Learned estimates of DFT results for possibly hypothetical materials (not simulated directly).

With ML-r²SCAN+rVV10 with HSE06 band edges, we obtain for monolayer BiOCl on Bi(0001) (remark: this method failed a lab check) an electron barrier of -0.2 eV.